Estimated by a model fitted to DFT

* wurtzite aluminum nitride, Si_Al-Lu_Al associate: surrogate DFT-HSE06 (remark: shallow levels aren't counted) transition level above valence band (+1/0) 5.22 eV